Estimates from a network trained on simulations for real and hypothetical materials (not calculations)

When melt-quenched amorphous In10Ge50Se24S16 (at.%) is calculated with ML-r²SCAN+rVV10 (remark: a learned potential made the glass), the elastic modulus is 45.3 GPa.
We ran ML-r²SCAN+rVV10 on amorphous Al23Se50S17Te10 (remark: a learned potential made the glass) and found that its elastic modulus is 23.0 GPa.
We ran ML-r²SCAN+rVV10 on melt-quenched amorphous (Ta2O5)0.255(ZrO2)0.438(Al2O3)0.204(MgO)0.102 (remark: a learned potential made the glass) and found that its elastic modulus is 120 GPa.
When amorphous Sr65Fe35 oxynitride with 50% N is calculated with ML-r²SCAN+rVV10 (remark: a learned potential made the glass), the elastic modulus is 55 GPa.
We ran ML-r²SCAN+rVV10 on melt-quenched amorphous (SiO2)0.53(BaO)0.47 (remark: a learned potential made the glass) and found that its elastic modulus is 52.6 GPa.
We ran ML-r²SCAN+rVV10 on melt-quenched amorphous Mo72H28 (at.%, 2.196 g/cc) (remark: a learned potential made the glass) and found that its elastic modulus is 193 GPa.
We ran ML-r²SCAN+rVV10 on amorphous Si73H22N5 at 1.426 g/cm³ (remark: a learned potential made the glass) and found that its elastic modulus is 38.5 GPa.
When melt-quenched amorphous (TiO2)0.606(B2O3)0.212(ZrO2)0.182 is calculated with ML-r²SCAN+rVV10 (remark: a learned potential made the glass), the elastic modulus is 98 GPa.
When melt-quenched amorphous (ZnO)0.78(TiO2)0.22 is calculated with ML-r²SCAN+rVV10 (remark: a learned potential made the glass), the elastic modulus is 95 GPa.
When melt-quenched amorphous B64C10N26 (at.%, 2.961 g/cc) is calculated with ML-r²SCAN+rVV10 (remark: a learned potential made the glass), the elastic modulus is 533 GPa.
We ran ML-r²SCAN+rVV10 on amorphous Ti64Au36 oxide (remark: a learned potential made the glass) and found that its elastic modulus is 91 GPa.
When amorphous Te46Al36La9Fe9 oxide is calculated with ML-r²SCAN+rVV10 (remark: a learned potential made the glass), the elastic modulus is 67 GPa.
We ran ML-r²SCAN+rVV10 on melt-quenched amorphous Al9As34Se57 (at.%) (remark: a learned potential made the glass) and found that its elastic modulus is 18.1 GPa.
We ran ML-r²SCAN+rVV10 on amorphous Al61H39 at 2.033 g/cm³ (remark: a learned potential made the glass) and found that its elastic modulus is 82 GPa.
We ran ML-r²SCAN+rVV10 on melt-quenched amorphous (B2O3)0.281(SiO2)0.438(La2O3)0.188(Ta2O5)0.094 (remark: a learned potential made the glass) and found that its elastic modulus is 63 GPa.
We ran ML-r²SCAN+rVV10 on amorphous Si59B28Zr13 oxide (remark: a learned potential made the glass) and found that its elastic modulus is 53 GPa.